Surrogate-model predictions

According to ML-r²SCAN+rVV10, the CuAu(101)/Ca-terminated CaZrO3(010) interface (remark: this method failed a lab check: a work of adhesion's change between two substrates) has a W_sep of 1.02 J/m².
According to ML-r²SCAN+rVV10, a Ti5Si4(101)/RuSb2(101) junction (remark: this method failed a lab check: work of separation) has a W_sep of 2.76 J/m².
According to ML-r²SCAN+rVV10, P63/mcm Hf5Ge3(10-11) on P63mc PbI2(0001) [4H polytype] (remark: this method failed a lab check: work of separation) has a W_sep of 1.05 J/m².
At the ML-r²SCAN+rVV10 level, Fm-3m HfO2(111) on P42/mnm MgF2(101) shows a W_sep of 1 J/m².
According to ML-r²SCAN+rVV10, Im-3m Mo(110) on Fm-3m CaF2(111) (remark: this method failed a lab check: work of separation) has a W_sep of 0.54 J/m².
According to ML-r²SCAN+rVV10, Pnnm CuSe2(010) on Pnma Sr3SiO(100) (remark: this method failed a lab check: work of separation) has a W_sep of 2.18 J/m².
At the ML-r²SCAN+rVV10 level, a LaBr3(10-10)/Li2S(111) junction shows a W_sep of 0.22 J/m².
According to ML-r²SCAN+rVV10, a Tc(0001)/Cu6Sn5(100) junction has a W_sep of 3.12 J/m².
According to ML-r²SCAN+rVV10, a PrCd(100)/FeNi3(110) junction has a W_sep of 3.7 J/m².
At the ML-r²SCAN+rVV10 level, an Au(111)/NdZn(111) junction shows a W_sep of 2.99 J/m².
According to ML-r²SCAN+rVV10, Cmcm CsCuO(110) on R-3c IrF3(0001) has a W_sep of 1.3 J/m².
According to ML-r²SCAN+rVV10, the Pt(001)/corundum-structured In2O3(11−20) interface (remark: this method failed a lab check: a work of adhesion's change between two substrates) has a W_sep of 1.72 J/m².
At the ML-r²SCAN+rVV10 level, Pm-3m ScRh3(111) on P6/mmm SrAg5(0001) shows a W_sep of 2.77 J/m².
At the ML-r²SCAN+rVV10 level, a Pt(110)/SrZnF4(001) junction (remark: this method failed a lab check: work of separation) shows a W_sep of 0.81 J/m².
According to ML-r²SCAN+rVV10, a Zr2Se(100)/ScGe(010) junction has a W_sep of 1.81 J/m².
According to ML-r²SCAN+rVV10, P6/mmm La10Si8O3(10-10) on P4/mmm NbIr(100) has a W_sep of 3.49 J/m².